Estimates, from a fitted model

Columns: ML-estimated melting point [K]; ML-estimated average volume per atom [Å^3]
Ni4NdSb12 1157 22.8
AlTm3S6 (Cmc2_1) 1707 22.0
Co2AlCe2 1131 19.30
TcNi 1839 12.61
GeW 1987 15.15
GeCd2Se4 1126 26.4
RbLi2Sb 1036 28.5
GaK3Br6 720 33.4
BrCl 219 30.6
In3AgAs2Se2 1177 27.4
Lu0.4Nd0.6 (P6_3/mmc) 1364 32.2
Nb2Ce3K9Br28 828 34.1
Na8CeO6 (R-3) 1275 14.23
LuBr3 1227 33.2
PO4 318 15.04
PdBr4 423 28.5
Ni3Pt2 1702 12.73
Ge5Te2Pd3 900 19.67
W4N3 2470 10.97
Pb2OBr2 790 27.6
Ba0.07Sr0.93F2 1640 16.57
YCs (Pm-3m) 786 60.1
Tb26Ru8Sn9 1470 25.6
Ti2Ni6B 1651 11.12